Approximate values: calculated results with some random noise added.

The predicted conduction band offset of BiOCl with respect to MoSeTe for a BiOCl/MoSeTe heterobilayer, using approximate r²SCAN+rVV10 with HSE06 band edges, is -1.33 eV.
The table lists the approximate r²SCAN upper-bound migration barrier for 2D percolation within the (0 1 0) plane for gold hopping between interstitial positions in ordered ferroelectric HfO$_{4}$Zr (Pc, -1 charge state) (remark: In r2SCAN a form with the displaced host atom further from the guest, or the host further rearranged, lies up to 0.1 eV below the lowest compact form) as about 1.28 eV.
Note on diffusion of oxygen-site nitrogen via oxygen vacancies in rutile O$_{2}$Sn (P4$_{2}$/mnm, +1 charge state): upper limit of the migration energy for three-dimensional diffusion with approximate r²SCAN is 2.54 eV.
System: an oxygen interstitial in beta-N$_{4}$Si$_{3}$; functional: approximate PBE0; metastable ε(0/-) − E$_{v}$: about 3.03 eV.
The ε(2+/+) − E$_{v}$ obtained with approximate r²SCAN for a silicon–oxygen divacancy in zircon-type HfO$_{4}$Si (remark: v_O–v_Si(+2) can rearrange into a lower defect; the host may rearrange around v_O–v_Si(+2); the host may rearrange around v_O–v_Si(+1); v_O–v_Si can rearrange into a lower defect) is about 0.4 eV.
Estimated E$_{seg}$ (relative to bulk Si$_{0.75}$Ge$_{0.25}$) for Si$_{0.75}$Ge$_{0.25}$ on (001) Si with N substitution for either Ge or Si at the interface (1.69×10¹⁴ cm⁻²) (remark: another sort of site lies lower; the alloy is an ordered stand-in; a nearly equal site gives another shift) (approximate HSE06): -0.04 eV.
In this work, the conduction band offset of CdS$_{0.6875}$Te$_{0.3125}$ with respect to MgS$_{0.625}$Se$_{0.375}$ for the MgS$_{1-x}$Se$_{x}$ (x = 0.375)/CdS$_{1-x}$Te$_{x}$ (x = 0.3125) interface, (001) orientation, at the in-plane lattice constant of InP at the approximate HSE06+SOC level is -1.29 eV.
With the approximate HSE06 functional, the metastable E$_{c}$ − ε(-/2-) for Lu on Hf's site next to Y on Hf's site in monoclinic HfO2 (P21/c) works out to 4.55 eV.
The approximate HSE06 data give the ε(0/2-) − E$_{v}$ for the complex formed by an oxygen-site vacancy and substitutional sulfur on the oxygen site in monoclinic HfO$_{2}$ (P2$_{1}$/c) (remark: a level of S_O–v_O may be missing) as about 5.4 eV.
In approximate HSE06+SOC, the conduction band offset of In$_{0.9375}$Al$_{0.0625}$As with respect to AlSb associated with the AlSb/In$_{x}$Al$_{1-x}$As (x = 0.9375) interface, (001) orientation, at the in-plane lattice constant of GaSb is about -1.54 eV.
Based on approximate r²SCAN+rVV10 with HSE06 band edges, the conduction band offset of Sb$_{2}$Te$_{2}$Se with respect to BiI$_{3}$ for Sb2Te2Se on BiI3 is estimated at about 0.31 eV.
Approximate r²SCAN highest transition state energy for dopant hopping for diffusion of gold-site molybdenum via gold vacancies in fcc Au (Fm-3m): about 1.1 eV.
